# Learned estimates of DFT results for possibly hypothetical materials

Formula	Space group	Theory	Localized surface plasmon resonance quality factor −ε1/ε2 at 633 nm
Mn2Ni2Pd3Au	P-1	ML-DFT (r2SCAN)	0.18
Pt2PdZr4Ga3	P-4m2	ML-DFT (r2SCAN)	0.01
NiTi2S2	Ibam	ML-DFT (r2SCAN)	0.01
MgTlCuPPt10	P4/mmm	ML-DFT (r2SCAN)	0.24
CrHf2Zn	P4/mmm	ML-DFT (r2SCAN)	0.00
MgPtZn11	C2/m	ML-DFT (r2SCAN)	0.82
Zr3Ir6Ru3Pb2Au4	P-62m	ML-DFT (r2SCAN)	0.03
Ni3PdSe8	C2/m	ML-r2SCAN+rVV10	0.27
Ti4Pt12Rh3O	P4/mmm	ML-DFT (r2SCAN)	0.00
Hf4CoCu	P4/mmm	ML-DFT (r2SCAN)	0.01
BaY5Zn6	Cmmm	ML-DFT (r2SCAN)	0.03
Zr3Pd2P	P4/mmm	ML-DFT (r2SCAN)	0.22
HoIn2	Imma	ML-DFT (r2SCAN)	0.02
Pt2GeTe	Pmc21	ML-DFT (r2SCAN)	0.06
ScAu3Ge2	C2/m	ML-DFT (r2SCAN)	0.13
V4Zn5	Cmcm	ML-DFT (r2SCAN)	0.00